Machine-learning estimates, not calculations

## Mo(110)–N-terminated Ta₂N(1̄21̄1) interface
ML-predicted r2SCAN+rVV10 results
remark: this method has passed no lab check, and failed one on pairs that react
ideal work of separation: 4.35 J/m2

## P4/mmm FePt(100) on I-42d AgGaTe2(110)
ML-predicted r2SCAN+rVV10 results
remark: this method failed a lab check: work of separation
ideal work of separation: 1.95 J/m2

## V₂C(110) (Pbcn) covered by YH₂(110) (Fm3̄m)
ML-predicted r2SCAN+rVV10 results
ideal work of separation: 3.05 J/m2

## ZnS(0001)A (P6₃mc) [4H polytype] covered by Nb₃Au(111) (Pm3̄n)
ML-predicted r2SCAN+rVV10 results
remark: this method failed a lab check: work of separation
ideal work of separation: 2.62 J/m2